Values estimated by a neural network for materials that may not exist:

When orthorhombic Zr2TiN (Immm, orthorhombic) is calculated with ML-r2SCAN, the electron-phonon resistivity at 300 K is 31 micro-ohm cm. We ran ML-PBEsol on monoclinic Ca2ZnGe (P21/m, monoclinic) and found that its electron-phonon resistivity at 300 K is 83 micro-ohm cm. When cubic Li4Mg3Si3 (Im-3m, cubic) is calculated with ML-r2SCAN, the electron-phonon resistivity at 300 K is 38 micro-ohm cm. We ran ML-PBEsol on tetragonal SrSc4Pd5 (P4/mmm, tetragonal) and found that its electron-phonon resistivity at 300 K is 15 micro-ohm cm. When tetragonal Pd6ZnAs (P4/mmm, tetragonal) is calculated with ML-r2SCAN, the electron-phonon resistivity at 300 K is 34 micro-ohm cm. We ran ML-r2SCAN on tetragonal LiCu2Te (I4/mmm, tetragonal) and found that its electron-phonon resistivity at 300 K is 28 micro-ohm cm. We ran ML-PBEsol on tetragonal Zr2WRu5B2 (P4/mbm, tetragonal) and found that its electron-phonon resistivity at 300 K is 46 micro-ohm cm. We ran ML-r2SCAN on Sc7C2Bi3 (P6mm) and found that its electron-phonon resistivity at 300 K is 79 micro-ohm cm. We ran ML-r2SCAN on TiNiRh2 (P63/mmc) and found that its electron-phonon resistivity at 300 K is 21 micro-ohm cm. When VMo8 (I4/mmm) is calculated with ML-r2SCAN, the electron-phonon resistivity at 300 K is 6 micro-ohm cm. We ran ML-r2SCAN on Ce4Mn3Cu2S12 (R3m) and found that its electron-phonon resistivity at 300 K is 193 micro-ohm cm. When Ba10Y5Bi9 (I-4m2) is calculated with ML-r2SCAN, the electron-phonon resistivity at 300 K is 194 micro-ohm cm. When tetragonal ScTlCd2Ni2Ag2O8 (P4/mmm, tetragonal) is calculated with ML-PBEsol, the electron-phonon resistivity at 300 K is 35 micro-ohm cm. We ran ML-PBEsol on trigonal LiYCu2P2 (P-3m1, trigonal) and found that its electron-phonon resistivity at 300 K is 33 micro-ohm cm. We ran ML-r2SCAN on CaIr2Ge2 (I4/mmm) and found that its electron-phonon resistivity at 300 K is 15 micro-ohm cm. We ran ML-r2SCAN on tetragonal Cr5B12Mo10 (P4/m, tetragonal) and found that its electron-phonon resistivity at 300 K is 54 micro-ohm cm.